Learned estimates of DFT results (not simulated directly):

Calculations on MgPdF$_6$ (0001)/Cu$_2$CdSiTe$_4$ (001) with ML-r2SCAN+rVV10 with HSE06 band edges yield a VBO (film − the substrate) of -3.29 eV.
Calculations on the interface of β-Al$_{0.25}$In$_{0.5}$Ga$_{1.25}$O$_3$ with β-(In$_x$Ga$_{1-x}$)$_2$O$_3$ (x = 0.25), coherently strained to (010)-oriented β-Al$_{0.25}$In$_{0.25}$Ga$_{1.5}$O$_3$ with an ML model of a dielectric-dependent hybrid + spin-orbit coupling (remark: this method failed a lab check) yield a CBO (second layer − the first layer) of -0.19 eV.